Estimates from a network trained on simulations for known or invented materials.

Task: estimate the ML-r2SCAN+rVV10 with HSE06 band edges result for a film of Pt(100) on Ag₃AsS₄(010) (remark: this method failed a lab check).
Answer: electron barrier 0.68 eV

Task: estimate the ML-r2SCAN+rVV10 result for AuLaBa₃Se₆ [R3̄c] (remark: without LO-TO splitting).
Answer: top optical phonon 190 cm⁻¹

Task: estimate the ML-r2SCAN+rVV10 result for Al(111) on Na2O(111) (antifluorite structure) (remark: this method failed a lab check).
Answer: work of separation 0.47 J/m²

Task: estimate the ML-r2SCAN+rVV10 result for amorphous Bi57Ta36Hf7 oxide (remark: a learned potential made the glass).
Answer: formation energy -2.27 eV/atom